Ga3Ti3Hf6C2N4 [P63/mmc] / ML-r2SCAN / electronic DOS g(EF) 0.295 per eV per atom
NbGe5 [P4/mmm] / ML-r2SCAN / electronic DOS g(EF) 0.369 per eV per atom